Task: estimate the ML-r2SCAN+rVV10 result for Y$_3$Hf$_3$Mg$_4$Sb$_2$(1 0 1) in P4mm.
Answer: mean of the two principal surface stresses (tension positive) 1.06 N/m